ML-DFT-r2SCAN predicts that ScSb₃O₉ [Cmcm, no. 63] has a valence-band hole effective mass of 2.0 m0. ML-DFT-r2SCAN gives Rh4CrBi2 [Pm] a bulk elastic modulus of 136 GPa. ML-r2SCAN+rVV10 gives Na₃NbO₄ [Pm, no. 6] a shear elastic modulus of 36 GPa. ML-r2SCAN+rVV10 gives amorphous PTe (atomic ratio P:Te = 51:49) (remark: a learned potential made the glass) a Young's modulus E of 20 GPa. ML-DFT-r2SCAN predicts that PuCo₂ [Fd3̄m, no. 227] has an intraband plasma frequency of 2.8 eV. ML-r2SCAN+rVV10 gives the (110) surface of As2GeBi [Pbcm] a work function Φ of 4.3 eV. ML-HSE06+SOC predicts that Al0.625Ga0.375N/In0.75Ga0.25N on AlN(0001) (remark: this method failed a lab check) has a CBO (In₀.₇₅Ga₀.₂₅N relative to Al₀.₆₂₅Ga₀.₃₇₅N) of -1.6 eV. ML-DFT-r2SCAN gives amorphous Si–Y–O–N (25.4 at.% Si, 12 at.% Y, 50.1 at.% O and 12.5 at.% N) (remark: a learned potential made the glass) a predicted bandgap energy with band tails included of 3.8 eV. ML-r2SCAN+rVV10 with HSE06 band edges gives monolayer Sb2Te3 on Ru(11-20) (remark: this method failed a lab check) an Ec − EF at the interface of -0.1 eV. ML-r2SCAN+rVV10 gives SrCa₅S₆ [C2/m, no. 12] a valence-band hole effective mass of 0.9 m0. ML-DFT-r2SCAN gives SrPdP2O7 [Imma] a shear elastic modulus of 33 GPa. ML-HSE06+SOC predicts that the InP/InAlSb (In fraction 0.25) heterojunction, (001) orientation, at the in-plane lattice constant of InP₀.₄₃₇₅Sb₀.₅₆₂₅ (remark: this method failed a lab check) has a VBO (InP relative to In₀.₂₅Al₀.₇₅Sb) of -0.4 eV.